Estimates for ideal, clean interfaces

LaPt2(111) on top of TiO2(101) (P42/mnm); surrogate r²SCAN+rVV10 (remark: this method failed a lab check: work of separation); work of separation 3.07 J/m²
Ta2Ni(101) on top of TiN(100); surrogate r²SCAN+rVV10; work of separation 3.34 J/m²
Zr(10-11) on top of ScAl3(110); surrogate r²SCAN+rVV10; work of separation 3.37 J/m²
Pnma Cd2GeAs4(100) on P-3m1 Ge2Sb2Te5(0001); surrogate r²SCAN+rVV10; work of separation 0.39 J/m²
Ni3Sn4(001) on top of AlP(110); surrogate r²SCAN+rVV10 (remark: this method failed a lab check: work of separation); work of separation 1.2 J/m²
Ir3Si(101) on top of HoTl(111); surrogate r²SCAN+rVV10; work of separation 3.85 J/m²
I4/mmm Pr2O2Te(101) on R-3m Bi2Te3(0001); surrogate r²SCAN+rVV10; work of separation 0.4 J/m²
Fddd TiGe2(111) on F-43m CdTe(110); surrogate r²SCAN+rVV10 (remark: this method failed a lab check: work of separation); work of separation 0.46 J/m²
TiAlN2(110) [rock salt (100)] on top of PdP2O6(010); surrogate r²SCAN+rVV10 (remark: this method failed a lab check: work of separation); work of separation 1.89 J/m²
Ir(001) on an aluminium diboride-structured ScB2(10−11) substrate; surrogate r²SCAN+rVV10 (remark: this method has passed no lab check, and failed one on pairs that react); work of separation 4.74 J/m²
Im-3m Nb(110) on I41md NbAs(001); surrogate r²SCAN+rVV10; work of separation 4.78 J/m²
TiB2(10-11) on top of monoclinic Ga2O3(100); surrogate r²SCAN+rVV10 (remark: this method failed a lab check: work of separation); work of separation 1.15 J/m²
Cmcm CaAg(010) on P63/mmc MoTe2(0001); surrogate r²SCAN+rVV10 (remark: this method failed a lab check: work of separation); work of separation 0.82 J/m²
Pmmn CuTe(001) on Pnma SrY2O4(101); surrogate r²SCAN+rVV10 (remark: this method failed a lab check: work of separation); work of separation 0.29 J/m²
NbTe4(100) on top of VB(010); surrogate r²SCAN+rVV10; work of separation 2.34 J/m²
Cu3Au(111) on top of SmSI(0001); surrogate r²SCAN+rVV10 (remark: this method failed a lab check: work of separation); work of separation 0.45 J/m²
Co2FeAl(100) on top of LiC(101); surrogate r²SCAN+rVV10 (remark: this method failed a lab check: work of separation); work of separation 2.35 J/m²
Mg(0001) on a sinoite-structured Si2N2O(110) substrate; surrogate r²SCAN+rVV10 (remark: this method failed its lab check); work of separation 1.61 J/m²
β-W(110) on top of LaMg(100); surrogate r²SCAN+rVV10; work of separation 2.91 J/m²
Na3OCl(100) on top of CdSnAs2(100); surrogate r²SCAN+rVV10; work of separation 0.58 J/m²
Pm-3m LaB6(111) on R-3m PtCoO2(0001); surrogate r²SCAN+rVV10; work of separation 5.02 J/m²
Ba5Ta4O15(0001) on top of PbClF(001); surrogate r²SCAN+rVV10; work of separation 0.31 J/m²
TiAl(101) on a C(110) (diamond type) substrate; surrogate r²SCAN+rVV10 (remark: this method failed its lab check); work of separation 4.77 J/m²
P-3m1 ZrS2(0001) on F-43m BN(110); surrogate r²SCAN+rVV10; work of separation 0.3 J/m²